Throughout this document, values are a machine-learned model's estimates of what the named functional would produce, not calculations or measurements. Some random noise has been added.

The short answer is that the surrogate DFT-r2SCAN relaxed film-substrate work of separation for Pt (001) on rock salt-type KCl (110) with 3.6 atoms of nitrogen per square nanometre between them (remark: not checked against measurements) is 0.22 J m-2.
Note on substitutional beryllium on the Ge site at the interface that Ge (110) forms with NbGe₂ (remark: an idealized interface): segregation energy per atom (most stable interface position minus a position inside the semiconductor) with surrogate DFT-r2SCAN is -0.65 eV.
Surrogate DFT-HSE06 predicts the binding energy (positive if they attract) (between neutral defects) for a defect pair of substitutional H on the P site and substitutional F on the P site in GaP to be 2.4 eV.
Note that the surrogate DFT-HSE06 interstitial trapping energy for the defect in germanium made by adding a single silver interstitial to a complex of one vacancy and two Te on adjoining lattice sites (remark: all defects neutral) is 2.5 eV.
If you need the relaxed separation work for the Cu (111)/MnP-type NiGe (011) interface after the addition of 11.2 atoms of boron per square nanometre (remark: this method has passed no lab check, and failed one on pairs that react), surrogate r2SCAN+rVV10 gives 2.2 J m-2.
We report the surrogate DFT-HSE06 pair binding energy (neutral defects, positive if bound) for a complex of a substitutional Cu atom and interstitial Hf in Si (silicon) as 2.5 eV.
Q: What is the surrogate DFT-r2SCAN best-site segregation energy (interface minus semiconductor interior) for the S_Si substitutional defect located at the SiGe (100)/WSi₂ boundary (remark: an idealized interface)? A: -2.4 eV.
